{"formula": "Cu2MgSnTe4", "sg": "I-42m, No. 121", "case": "interstitial S atom, optimal growth conditions for forming the defect", "xc": "ML-r2SCAN+rVV10 with HSE06 band edges", "remark": "further charges may be stable", "formation energy ΔEf with the Fermi level at the center of the bandgap [eV]": 2.1}
{"formula": "WO(P2O7)", "sg": "C2/m", "case": "Ga on W's site, in the growth that favours it most", "xc": "ML-r2SCAN with HSE06 band edges", "remark": "further charges may be stable", "formation energy ΔEf with the Fermi level at the center of the bandgap [eV]": 4.0}
{"formula": "HgMgZn2Te4", "sg": "I-4", "case": "interstitial H", "xc": "an ML model of the study of a defect (r2SCAN+rVV10, against HSE06's band edges)", "remark": "further charges may be stable", "energy of formation of the defect with the Fermi energy at the gap centre, in the growth limit that favours it [eV]": 1.9}
{"formula": "ZnAl2SiN4", "sg": "Imma, No. 74", "case": "Zn monovacancy, optimal growth conditions for forming the defect", "xc": "ML-r2SCAN with HSE06 band edges", "remark": "further charges may be stable", "formation energy ΔEf with the Fermi level at the center of the bandgap [eV]": 2.2}
{"formula": "ZnBe3Se4", "sg": "P-43m, No. 215", "case": "Se monovacancy, optimal growth conditions for forming the defect", "xc": "ML-r2SCAN with HSE06 band edges", "remark": "further charges may be stable", "formation energy ΔEf with the Fermi level at the center of the bandgap [eV]": 2.6}
{"formula": "Y3ScO6", "sg": "Ia-3, No. 206", "case": "substitutional Na impurity at the Y site", "xc": "an ML model of the study of a defect (r2SCAN, against HSE06's band edges)", "remark": "further charges may be stable", "energy of formation of the defect with the Fermi energy at the gap centre, in the growth limit that favours it [eV]": 0.4}
{"formula": "MgP2", "sg": "Pna21, No. 33", "case": "substitutional Si impurity at the P site", "xc": "an ML model of the study of a defect (r2SCAN, against HSE06's band edges)", "remark": "further charges may be stable", "energy of formation of the defect with the Fermi energy at the gap centre, in the growth limit that favours it [eV]": 1.9}
{"formula": "Ho3InS6", "sg": "R3", "case": "In on Ho's site, in the growth that favours it most", "xc": "ML-r2SCAN with HSE06 band edges", "remark": "further charges may be stable", "formation energy ΔEf with the Fermi level at the center of the bandgap [eV]": 0.0}
{"formula": "AuRhSe2", "sg": "R-3m, No. 166", "case": "substitutional Li impurity at the Au site, optimal growth conditions for forming the defect", "xc": "ML-r2SCAN with HSE06 band edges", "remark": "further charges may be stable", "formation energy ΔEf with the Fermi level at the center of the bandgap [eV]": 0.6}
{"formula": "InGaAs2", "sg": "P-4m2", "case": "Zn on Ga's site, in the growth that favours it most", "xc": "ML-r2SCAN+rVV10 with HSE06 band edges", "remark": "further charges may be stable", "formation energy ΔEf with the Fermi level at the center of the bandgap [eV]": 0.1}
{"formula": "Rb(SeO3)(OH)", "sg": "P-1, No. 2", "case": "H monovacancy, optimal growth conditions for forming the defect", "xc": "ML-r2SCAN with HSE06 band edges", "remark": "further charges may be stable", "formation energy ΔEf with the Fermi level at the center of the bandgap [eV]": 1.3}
{"formula": "Zr2O2SeS", "sg": "P4/nmm, No. 129", "case": "substitutional Nb impurity at the Zr site", "xc": "an ML model of the study of a defect (r2SCAN+rVV10, against HSE06's band edges)", "remark": "further charges may be stable", "energy of formation of the defect with the Fermi energy at the gap centre, in the growth limit that favours it [eV]": 1.2}
{"formula": "AgCuAl2S4", "sg": "I-42m, No. 121", "case": "substitutional F impurity at the S site, optimal growth conditions for forming the defect", "xc": "ML-r2SCAN with HSE06 band edges", "remark": "further charges may be stable", "formation energy ΔEf with the Fermi level at the center of the bandgap [eV]": 2.0}
{"formula": "BaCaSi", "sg": "Pnma, No. 62", "case": "interstitial Bi atom", "xc": "an ML model of the study of a defect (r2SCAN, against HSE06's band edges)", "remark": "further charges may be stable", "energy of formation of the defect with the Fermi energy at the gap centre, in the growth limit that favours it [eV]": 2.3}
{"formula": "yttrium oxyselenide (Y2O2Se)", "sg": "P63/mmc, No. 194", "case": "Y monovacancy, optimal growth conditions for forming the defect", "xc": "ML-r2SCAN with HSE06 band edges", "remark": "further charges may be stable", "formation energy ΔEf with the Fermi level at the center of the bandgap [eV]": 2.1}
{"formula": "K3NbSe4", "sg": "Pnma", "case": "interstitial H, in the growth that favours it most", "xc": "ML-r2SCAN+rVV10 with HSE06 band edges", "remark": "further charges may be stable", "formation energy ΔEf with the Fermi level at the center of the bandgap [eV]": 1.7}
{"formula": "ZnBe7Te8", "sg": "F-43m, No. 216", "case": "Be monovacancy, optimal growth conditions for forming the defect", "xc": "ML-r2SCAN+rVV10 with HSE06 band edges", "remark": "further charges may be stable", "formation energy ΔEf with the Fermi level at the center of the bandgap [eV]": 0.1}
{"formula": "cadmium(II) selenide (CdSe)", "sg": "P63mc, No. 186", "case": "interstitial H atom", "xc": "an ML model of the study of a defect (r2SCAN, against HSE06's band edges)", "remark": "further charges may be stable", "energy of formation of the defect with the Fermi energy at the gap centre, in the growth limit that favours it [eV]": 1.4}
{"formula": "BeZnSn2As4", "sg": "I-4", "case": "Al on Sn's site, in the growth that favours it most", "xc": "ML-r2SCAN with HSE06 band edges", "remark": "further charges may be stable", "formation energy ΔEf with the Fermi level at the center of the bandgap [eV]": -0.1}
{"formula": "AuZn3InS5", "sg": "P1, No. 1", "case": "interstitial Pu atom, optimal growth conditions for forming the defect", "xc": "ML-r2SCAN with HSE06 band edges", "remark": "further charges may be stable", "formation energy ΔEf with the Fermi level at the center of the bandgap [eV]": 3.2}
{"formula": "Ba2MgBiSb", "sg": "Cmc21, No. 36", "case": "substitutional Se impurity at the Sb site, optimal growth conditions for forming the defect", "xc": "ML-r2SCAN+rVV10 with HSE06 band edges", "remark": "further charges may be stable", "formation energy ΔEf with the Fermi level at the center of the bandgap [eV]": 0.8}
{"formula": "indium monoiodide (InI)", "sg": "Pnma, No. 62", "case": "interstitial Cu atom", "xc": "an ML model of the study of a defect (r2SCAN, against HSE06's band edges)", "remark": "further charges may be stable", "energy of formation of the defect with the Fermi energy at the gap centre, in the growth limit that favours it [eV]": 1.0}
{"formula": "magnesium boronitride (Mg3BN3)", "sg": "P4/mmm, No. 123", "case": "substitutional Ni impurity at the Mg site", "xc": "an ML model of the study of a defect (r2SCAN, against HSE06's band edges, with one trapped carrier's self-interaction removed)", "remark": "further charges may be stable", "energy of formation of the defect with the Fermi energy at the gap centre, in the growth limit that favours it [eV]": 1.3}
{"formula": "NaGaSeS", "sg": "I212121, No. 24", "case": "antisite Ga on the Na sublattice, optimal growth conditions for forming the defect", "xc": "ML-r2SCAN+rVV10 with HSE06 band edges", "remark": "further charges may be stable", "formation energy ΔEf with the Fermi level at the center of the bandgap [eV]": 1.4}